Formula & Space group & Functional & Mean electron effective mass [m_e] \\
\hline
In2Po5 & C2/m & ML-r²SCAN+rVV10 & 0.152 \\
C8H12FeK2O12 & R-3, no. 148 & ML-r²SCAN+rVV10 & 14.0 \\
C10H10As2O8S2Mg & P-1, no. 2 & ML-r²SCAN+rVV10 & 4.4 \\
LaAgSiS4 & P21/m & ML-r2SCAN & 1.27 \\
RbGe3NbO9 & P-6c2 & ML-r2SCAN & 1.62 \\
BaMgGeS2O2 & Amm2, no. 38 & ML-r2SCAN & 0.52 \\
CaAgBiF6 & P42nm, no. 102 & ML-r2SCAN & 2.12 \\
KMnBi4I2O8 & P1, no. 1 & ML-r²SCAN+rVV10 & 1.91 \\